Estimated by a model fitted to DFT

ZrTe3(001)/Ge(111) interface | ML-r2SCAN+rVV10 (remark: this method failed a lab check: work of separation) | work of interfacial separation: 0.67 J/m2
Pm-3m HoRh(100) on Pmc21 AlGaN2(100) [wurtzite (11-20)] | ML-r2SCAN+rVV10 (remark: this method failed a lab check: work of separation) | work of interfacial separation: 2.78 J/m2
V2AlC(0001)/LuMg(100) interface | ML-r2SCAN+rVV10 | work of interfacial separation: 3.26 J/m2
RuB2(100)/InI(001) interface | ML-r2SCAN+rVV10 (remark: this method failed a lab check: work of separation) | work of interfacial separation: 0.96 J/m2
Pm-3m NbIr3(110) on I4/mcm Ir3Si(001) | ML-r2SCAN+rVV10 | work of interfacial separation: 5.36 J/m2
CuAl(001)/RbDyO2(0001) interface | ML-r2SCAN+rVV10 (remark: this method failed a lab check: work of separation) | work of interfacial separation: 0.39 J/m2
Hf(10-10)/Zr2Ni(101) interface | ML-r2SCAN+rVV10 | work of interfacial separation: 3.55 J/m2
Nb2Se3(10-1)/LaBi(100) interface | ML-r2SCAN+rVV10 | work of interfacial separation: 0.71 J/m2
CuAl(001)/BaMoO3(110) interface | ML-r2SCAN+rVV10 | work of interfacial separation: 1.72 J/m2
P-3m1 CaZn2As2(10-11) on R-3c Al2O3(0001) | ML-r2SCAN+rVV10 | work of interfacial separation: 1.23 J/m2
Ir(111)/MgAu(111) interface | ML-r2SCAN+rVV10 | work of interfacial separation: 3.07 J/m2
YB6(111)/Ca2SnO4(010) interface | ML-r2SCAN+rVV10 (remark: this method failed a lab check: work of separation) | work of interfacial separation: 2.03 J/m2
FeAs2(010)/AlInN2(100) [wurtzite (11-20)] interface | ML-r2SCAN+rVV10 | work of interfacial separation: 1.58 J/m2
La(111)/SrHfO3(001) (orthorhombic perovskite type) | ML-r2SCAN+rVV10 (remark: this method failed a lab check: a work of adhesion's change between two substrates) | work of separation (WoS): 1.64 J/m2
Ir(111)/LuVO4(100) interface | ML-r2SCAN+rVV10 (remark: this method failed a lab check: work of separation) | work of interfacial separation: 1 J/m2
Fd-3m LaNi2(111) on Pm-3m YAg(110) | ML-r2SCAN+rVV10 | work of interfacial separation: 1.98 J/m2
LuS(100)/fcc Co(100) interface | ML-r2SCAN+rVV10 | work of interfacial separation: 2.19 J/m2
ThSe(100)/hexagonal Co(10-10) interface | ML-r2SCAN+rVV10 | work of interfacial separation: 3.17 J/m2
C2/c Pd5B2(100) on P4/mmm TaRu(101) | ML-r2SCAN+rVV10 | work of interfacial separation: 3.97 J/m2
LuIr2(100)/LaSF(001) interface | ML-r2SCAN+rVV10 (remark: this method failed a lab check: work of separation) | work of interfacial separation: 1.64 J/m2
Pm-3m YbHg(111) on I41/amd MoB(001) | ML-r2SCAN+rVV10 | work of interfacial separation: 2.36 J/m2
LiTl(100)/MoP(10-11) interface | ML-r2SCAN+rVV10 | work of interfacial separation: 2.03 J/m2
P-4m2 InGaAs2(001) [zincblende (100)] on Pnma SrHfO3(010) | ML-r2SCAN+rVV10 | work of interfacial separation: 1.39 J/m2
Pnma YCrO3(001) on F-43m AlSb(110) | ML-r2SCAN+rVV10 | work of interfacial separation: 1.26 J/m2